W2O3(PO4)2 [Pnma, #62], W-site Ni by ML-r2SCAN with HSE06 band edges (remark: further charges may be stable) -> (-1/0) level relative to the valence band maximum 1.91 eV